Learned estimates of DFT results for real and hypothetical materials (not simulated directly):

ML-DFT (r2SCAN) gives melt-quenched amorphous Si0.53Mg0.33Y0.14OxNy (N/(N+O) = 0.19) (remark: a learned potential made the glass) a formation energy of -2.7 eV/atom. ML-r2SCAN+rVV10 gives RbHoO2 (0001) grown on GaAs (110) (remark: this method failed a lab check) a work of separation of 0.3 J/m². ML-r2SCAN+rVV10 gives Y6Te2Se (001) (space group C2/m) a surface energy of 1.0 J/m². ML-r2SCAN+rVV10 predicts that Ga8Zn6PbSe20 (space group I-4) has an estimated band gap of 0.8 eV.